Task: estimate the ML-r2SCAN shifted to the HSE06 gap result for LiNa3O2 (Pbcn).
Answer: E<sub>onset</sub> (direct absorption, α = 10/μm) 4.71 eV

Q: What does ML-r2SCAN+rVV10 shifted to the HSE06 gap give for K2 O2 Pt1 (No. 139)?
A: The E<sub>onset</sub> (direct absorption, α = 10/μm) is 3.40 eV.

Q: What does ML-r2SCAN shifted to the HSE06 gap give for Li3NpV2S6 (C2/m)?
A: The E<sub>onset</sub> (direct absorption, α = 10/μm) is 1.43 eV.

Task: estimate the ML-r2SCAN shifted to the HSE06 gap result for In3AlP4 (P-43m).
Answer: E<sub>onset</sub> (direct absorption, α = 10/μm) 3.05 eV